These calculated values have been blurred a little, so none is exact.

Property: valence band offset Ev(BaF₂) − Ev(Tl₂PtCl₆); system: BaF₂ (111) (Fm-3m) on a Tl₂PtCl₆ (111) (Fm-3m) substrate; approximate r²SCAN+rVV10 with HSE06 band edges value: about -1.73 eV.
According to approximate r²SCAN+rVV10 with HSE06 band edges, the valence band offset Ev(Ag₂BaS₂) − Ev(MoO₃) for P-3m1 Ag2BaS2(0001) on Pnma MoO3(100) equals 2.7 eV.
The approximate r²SCAN+rVV10 with HSE06 band edges value of the valence band offset Ev(MgSiAs₂) − Ev(HfO₂) for MgSiAs₂ (100) (I-42d) on a HfO₂ (111) (Fm-3m) substrate is about 3.6 eV.
Note that the approximate r²SCAN+rVV10 with HSE06 band edges valence band offset Ev(SiO₂) − Ev(ZnPtF₆) for SiO₂ (10-10) (P3₂21) on a ZnPtF₆ (01-12) (R-3) substrate is -0.15 eV.
For F-43m SiGe(110) on Pnma CaZrO3(100), the approximate r²SCAN+rVV10 with HSE06 band edges valence band offset Ev(SiGe) − Ev(CaZrO₃) is about 3.88 eV.
This section concerns Sr₂Nb₂O₇ (010) (Cmc2₁) on an AlInP₂ (100) (P-4m2) [zincblende (110)] substrate, whose valence band offset Ev(Sr₂Nb₂O₇) − Ev(AlInP₂) in approximate r²SCAN+rVV10 with HSE06 band edges is about -3.8 eV.
Density functional theory with approximate r²SCAN+rVV10 with HSE06 band edges puts the valence band offset Ev(Ge) − Ev(Bi₂Se₃) for Ge (111) (Fd-3m) on a Bi₂Se₃ (0001) (R-3m) substrate at 1.0 eV.
The approximate r²SCAN+rVV10 with HSE06 band edges result for the valence band offset Ev(ScPtSb) − Ev(BN) of ScPtSb (110) (F-43m) on a BN (0001) (P6₃/mmc) substrate is about 3.0 eV.
Going by approximate r²SCAN+rVV10 with HSE06 band edges, the valence band offset Ev(Te₃SeO₈) − Ev(InGaAs₂) for Te₃SeO₈ (001) (P-1) on an InGaAs₂ (100) (P-4m2) [zincblende (110)] substrate should be about -2.15 eV.
Within approximate r²SCAN+rVV10 with HSE06 band edges, the valence band offset Ev(BaNiO₃) − Ev(Mg₂PN₃) for BaNiO₃ (10-10) (P6₃/mmc) on a Mg₂PN₃ (100) (Cmc2₁) substrate comes to -1.69 eV.
Applied to SnNb₂O₆ (100) (C2/c) on a Rb₂O (111) (Fm-3m) substrate, approximate r²SCAN+rVV10 with HSE06 band edges gives the valence band offset Ev(SnNb₂O₆) − Ev(Rb₂O) as -0.52 eV.
At the approximate r²SCAN+rVV10 with HSE06 band edges level, the valence band offset Ev(La₂O₃) − Ev(Sr₃GaN₃) for P-3m1 La2O3(0001) on P63/m Sr3GaN3(0001) is about -2.36 eV.
